Learned estimates of DFT results for real and hypothetical materials.

Im-3m Ta(100) on P2/c InTaO4(010) by ML-r²SCAN+rVV10 with HSE06 band edges (remark: this method failed a lab check) => electron barrier 0.97 eV
scandium indium selenide ScIn$_7$Se$_{20}$ [Cm, No. 8], (001) facet by ML-r²SCAN+rVV10 => surface energy 0.17 J/m2
VPd$_2$/β-Ga$_2$O$_3$(001) Schottky junction by ML-r²SCAN with HSE06 band edges (remark: this method failed a lab check) => electron barrier 0.33 eV
SeF$_7$B [P2$_1$3, No. 198] by ML-r²SCAN+rVV10 => bulk modulus 15.5 GPa
V-Fe compound V$_3$Fe$_2$ [P4/mmm, No. 123], V/Fe site exchange, charge: 0 by ML-r²SCAN => energy to exchange two nearby atoms 0.09 eV
Ti5C4N [I4/m] by ML-r²SCAN => predicted band gap 0.00 eV
melt-quenched amorphous CoGaNiB (atomic ratio Co:Ga:Ni:B = 54:7:5:34) by ML-r²SCAN (remark: a learned potential made the glass) => density 7.89 g/cm³
TeSe$_2$ [R-3m, No. 166], fluorine-on-tellurium substitution by ML-HSE (remark: further charges may be stable) => transition level above valence band (+1/0) 0.35 eV
calcium vanadium oxide Ca$_2$V$_2$O$_7$ [Ima2, No. 46], interstitial oxygen by ML-HSE (remark: further charges may be stable) => transition level above valence band (+1/0) 1.44 eV
lanthanum niobium oxide LaNb$_3$O$_9$ [P-3c1, No. 165] by ML-r²SCAN => bulk modulus 156 GPa
PtTeCl2 [P-1] by ML-r²SCAN+rVV10 => mean electron mass 0.61 m_e
amorphous Sb38Al28Y23Ti11 oxide by an ML model of a learned potential => density 4.42 g/cm³
glassy AsS (atomic ratio As:S = 13:87) by an ML model of a learned potential => density 2.27 g/cm³
LiBiS2 [R-3m] by ML-r²SCAN and r²SCAN+rVV10 => static permittivity 106
gadolinium scandium oxide GdSc$_2$O$_4$ [C2/c, No. 15], (111) facet by ML-r²SCAN => adsorption energy of H by r2SCAN -1.02 eV
AlPO$_4$ [P3$_2$, No. 145], nitrogen-on-oxygen substitution by ML-HSE (remark: further charges may be stable) => transition level above valence band (0/-1) 3.50 eV